Surrogate-model predictions

fcc rhodium (111)/cubic scandium dodecaboride (111) by surrogate r2SCAN+rVV10 -> work of separation 5.69 J/m²
P63/mmc NiSb(0001) on R-3m KErS2(0001) by surrogate r2SCAN+rVV10 (remark: this method failed a lab check: work of separation) -> work of separation 0.49 J/m²
cubic ZrMo<sub>2</sub> (111)/tetragonal dicobalt boride (110) by surrogate r2SCAN+rVV10 -> work of separation 5.07 J/m²
F-43m AlSb(110) on Pnma YCrO3(100) by surrogate r2SCAN+rVV10 -> work of separation 1.3 J/m²
Pnnm CuSe2(010) on Cc Cu2GeS3(010) by surrogate r2SCAN+rVV10 (remark: this method failed a lab check: work of separation) -> work of separation 0.95 J/m²
cubic lanthanum hexaboride (111)/cubic magnesium aluminate (111) by surrogate r2SCAN+rVV10 (remark: this method failed a lab check: work of separation) -> work of separation 1.85 J/m²
nickel (001)–FeB-structured titanium monosilicide (110) interface by surrogate r2SCAN+rVV10 (remark: this method has passed no lab check, and failed one on pairs that react) -> work of separation 4.45 J/m²
orthorhombic Pd<sub>3</sub>Te<sub>2</sub> (110)/monoclinic Ni<sub>3</sub>Sn<sub>4</sub> (100) by surrogate r2SCAN+rVV10 -> work of separation 2.49 J/m²
orthorhombic YGe (001)/tin selenide (010) [Cmcm] by surrogate r2SCAN+rVV10 (remark: this method failed a lab check: work of separation) -> work of separation 0.91 J/m²
tetragonal molybdenum dioxide (100)/cubic indium antimonide (100) by surrogate r2SCAN+rVV10 (remark: this method failed a lab check: work of separation) -> work of separation 0.48 J/m²
Im-3m Na(110) on Fdd2 Y3Ge5(001) by surrogate r2SCAN+rVV10 -> work of separation 1.01 J/m²
tetragonal titanium aluminide (110)/trigonal Hf<sub>2</sub>N<sub>2</sub>S (01-11) by surrogate r2SCAN+rVV10 (remark: this method failed a lab check: work of separation) -> work of separation 1.66 J/m²
orthorhombic Hf<sub>3</sub>AlN (010)/β-Mo<sub>2</sub>N (001) by surrogate r2SCAN+rVV10 -> work of separation 3.95 J/m²
hcp osmium (0001)/chalcopyrite CaGeN<sub>2</sub> (100) by surrogate r2SCAN+rVV10 (remark: this method failed a lab check: work of separation) -> work of separation 3.32 J/m²
hexagonal palladium silicide (0001)/fluorite-type PtIn<sub>2</sub> (111) by surrogate r2SCAN+rVV10 -> work of separation 2.02 J/m²
cubic iridium (110)/C15 NdMg<sub>2</sub> (111) by surrogate r2SCAN+rVV10 -> work of separation 4.46 J/m²
P6422 TaSi2(0001) on R-3m Y2C(0001) by surrogate r2SCAN+rVV10 -> work of separation 3.03 J/m²
tantalum nitride (10-10) [P-6m2]/cubic scandium arsenide (100) by surrogate r2SCAN+rVV10 -> work of separation 0.87 J/m²
cuprite cuprous oxide (111)/orthorhombic Li<sub>2</sub>PdO<sub>2</sub> (011) by surrogate r2SCAN+rVV10 -> work of separation 1.16 J/m²
rutile iridium oxide (101)/D03 LaMg<sub>3</sub> (111) by surrogate r2SCAN+rVV10 -> work of separation 4.97 J/m²
orthorhombic BaCu<sub>2</sub>Se<sub>2</sub> (101)/rhombohedral strontium nitride iodide (0001) by surrogate r2SCAN+rVV10 -> work of separation 0.98 J/m²
Im-3m W(111) on I4/mcm V5Si3(110) by surrogate r2SCAN+rVV10 -> work of separation 5.13 J/m²
hexagonal LaCu<sub>2</sub> (10-11)/fcc copper (110) by surrogate r2SCAN+rVV10 -> work of separation 2.6 J/m²
hexagonal Mo<sub>2</sub>GaC (0001)/tetragonal CuMnAs (100) by surrogate r2SCAN+rVV10 -> work of separation 3.81 J/m²
orthorhombic Sr<sub>3</sub>As<sub>4</sub> (110)/orthorhombic magnesium orthosilicate (101) by surrogate r2SCAN+rVV10 -> work of separation 1.43 J/m²
F-43m CdSe(110) on F-43m NbRuSb(110) by surrogate r2SCAN+rVV10 -> work of separation 1.7 J/m²
trigonal SrGeTeO<sub>6</sub> (0001)/silica (101) [I-42d] by surrogate r2SCAN+rVV10 -> work of separation 0.92 J/m²
cubic Ca<sub>3</sub>SnO (100)/chalcopyrite silver indium telluride (001) by surrogate r2SCAN+rVV10 -> work of separation 1.47 J/m²
Fm-3m Co2FeAl(110) on Pm-3m ZrRu(110) by surrogate r2SCAN+rVV10 -> work of separation 4.34 J/m²
ruthenium aluminide (110)–shcherbinaite-structured vanadium pentoxide (001) interface by surrogate r2SCAN+rVV10 (remark: this method failed a lab check: a work of adhesion's change between two substrates) -> work of separation 1.37 J/m²
indium (101)–Zr-terminated 211 MAX-structured zirconium tin carbide (0001) interface by surrogate r2SCAN+rVV10 (remark: this method has passed no lab check, and failed one on pairs that react) -> work of separation 3.13 J/m²
cubic iron (100)/orthorhombic osmium diphosphide (010) by surrogate r2SCAN+rVV10 (remark: this method failed a lab check: work of separation) -> work of separation 3.71 J/m²